The (001) face of V8MgSi9As6 [Cm] was studied in ML-RPBE, where its RPBE ΔE_ads(*H) equals -0.16 eV.
Within ML-r2SCAN meta-GGA, the (11-22) surface of SiS [P-6m2] is found to have an energy of oxygen adsorption with the regularized-restored SCAN (r²SCAN) functional of -0.72 eV.
The (10-1) face of SiTi2O6 [C2/m] was studied in ML-r2SCAN meta-GGA, where its *CO adsorption energy ΔE from r2SCAN equals -0.50 eV.
Within an ML model of the study of adsorption in HSE06+D4 (starting from r2SCAN's structures), the (0001) face of Mg [P6_3/mmc] is found to have a S adsorption energy (HSE06+D4) of -2.03 eV.
The (131) face of Li3Ca2TaO6 [C2/m] was studied in ML-RPBE, where its RPBE ΔE_ads(*H) equals 0.88 eV.
The (101) surface of UCoGe [Pnma] was studied in ML-RPBE, where its RPBE ΔE_ads(*H) equals -0.57 eV.
The (20-1) face of ThTi5Mo3 [Cm] was studied in an ML model of the study of adsorption in HSE06+D4 (starting from r2SCAN's structures), where its F adsorption energy (HSE06+D4) equals -2.81 eV.
Within ML-r2SCAN meta-GGA, the (21-31) face of Sc5Se6Te2 [R-3m] is found to have an energy of hydrogen adsorption with the regularized-restored SCAN (r²SCAN) functional of -0.10 eV.
The (110) face of Mg15Ge4 [I-43d] was studied in ML-RPBE, where its RPBE E_ad(OH) equals -1.73 eV.
The (111) face of Fe2SnC [Ibca] was studied in an ML model of the study of adsorption in HSE06 (starting from r2SCAN's structures), where its ΔE_ads(OH) at the HSE06 level equals -0.32 eV.
Within ML-r2SCAN meta-GGA, the (001) surface of LaCo2B2 [I4/mmm] is found to have an energy of oxygen adsorption with the regularized-restored SCAN (r²SCAN) functional of -2.63 eV.
Within an ML model of the study of adsorption in HSE06+D4 (starting from r2SCAN+rVV10's structures), the (001) face of AgGd2Se3Cl [P2_1/m] is found to have an energy of adsorption of CO from the D4-corrected HSE06 hybrid functional of -0.49 eV.
Within ML-RPBE, the (110) surface of Zr4AuZn [P4/mmm] is found to have a RPBE ΔE_ads(*H) of -0.86 eV.
Within ML-RPBE, the (221) face of Ba3Pd5 [Cmmm] is found to have a RPBE ΔE_ads(*N) of 0.89 eV.
Within ML-RPBE, the (031) surface of Ta2FeCoGeSb [I212121] is found to have a RPBE ΔE_ads(*H) of -0.91 eV.
The (31-1) face of Hf2MgGa3 [Cm] was studied in ML-RPBE, where its RPBE ΔE_ads(*N) equals -1.65 eV.